Approximate values from a learned model for real and hypothetical materials (not first-principles results)

amorphous W/In-doped ZnO (13 cation % W and 10 cation % In) by ML-DFT (r2SCAN) (remark: a learned potential made the glass) => low-frequency dielectric constant 14.8
amorphous Ge/Hf/Ba-doped Ta₂O₅ (13 cation % Ge, 7 cation % Hf and 4 cation % Ba) by ML-DFT (r2SCAN) (remark: a learned potential made the glass) => low-frequency dielectric constant 16.6
amorphous Zr-La-Al-O (cation ratio Zr:La:Al = 75:15:10) by ML-DFT (r2SCAN) (remark: a learned potential made the glass) => low-frequency dielectric constant 22.9
amorphous Lu₃₇.₈Si₄.₂O₄₄.₁N₁₃.₉ by ML-DFT (r2SCAN) (remark: a learned potential made the glass) => low-frequency dielectric constant 16.5
amorphous Si49B31Sr12Al8 oxide by ML-DFT (r2SCAN) (remark: a learned potential made the glass) => low-frequency dielectric constant 5.18
amorphous Lu-doped ZrO₂ (5 cation % Lu) by ML-DFT (r2SCAN) (remark: a learned potential made the glass) => low-frequency dielectric constant 23.8
amorphous Al-In-Si-O (cation ratio Al:In:Si = 45:36:19) by ML-DFT (r2SCAN) (remark: a learned potential made the glass) => low-frequency dielectric constant 10.0
amorphous Al-La-Si-O (cation ratio Al:La:Si = 65:30:5) by ML-DFT (r2SCAN) (remark: a learned potential made the glass) => low-frequency dielectric constant 13.2
amorphous Si-Mg-Ti-B-O (cation ratio Si:Mg:Ti:B = 63:23:8:6) by ML-DFT (r2SCAN) (remark: a learned potential made the glass) => low-frequency dielectric constant 5.82
amorphous Ti70Si15W15 oxide by ML-DFT (r2SCAN) (remark: a learned potential made the glass) => low-frequency dielectric constant 18.6
amorphous arsenic-tellurium-selenium (20 at.% As, 37 at.% Te and 43 at.% Se) by ML-DFT (r2SCAN) (remark: a learned potential made the glass) => low-frequency dielectric constant 20.2
amorphous Ti-La-Sc-O (cation ratio Ti:La:Sc = 74:14:12) by ML-DFT (r2SCAN) (remark: a learned potential made the glass) => low-frequency dielectric constant 28.9